Machine-learning estimates for known or invented materials (not calculations):

Task: estimate the ML-r2SCAN+rVV10 result for AlP (110)/ZnGeP$_{2}$ (110) (remark: this method failed a lab check).
Answer: work of separation 2.2 J/m2

Task: estimate the ML-r2SCAN+rVV10 result for R-3 CaPdF6(01-12) on P63/mmc AgCoO2(0001) (remark: this method failed a lab check).
Answer: work of separation 1.4 J/m2

Task: estimate the ML-r2SCAN+rVV10 result for Zn (0001)/SrGeTeO$_{6}$ (11-20) (remark: this method failed a lab check).
Answer: work of separation 1.3 J/m2

Task: estimate the ML-r2SCAN+rVV10 result for orthorhombic Ag₂BaSnSe₄ (001) with a half-Heusler yttrium platinum antimonide (100) overlayer (remark: this method failed a lab check).
Answer: work of separation 1.2 J/m2

Task: estimate the ML-r2SCAN+rVV10 result for BaPd (010)/ZnSiN$_{2}$ (010) (remark: this method failed a lab check).
Answer: work of separation 1.4 J/m2

Q: What does ML-r2SCAN+rVV10 give for KZnF$_{3}$ (110)/cubic GaN (110), fit 2 (remark: this method failed a lab check)?
A: The work of separation is 1.5 J/m2.

Task: estimate the ML-r2SCAN+rVV10 result for Sb$_{2}$Te (0001)/Sr$_{3}$Ti$_{2}$O$_{7}$ (001) (remark: this method failed a lab check).
Answer: work of separation 0.3 J/m2

Q: What does ML-r2SCAN+rVV10 give for P-3m1 SiTe2(01-11) on I-42d CuInSe2(101) (remark: this method failed a lab check)?
A: The work of separation is 0.4 J/m2.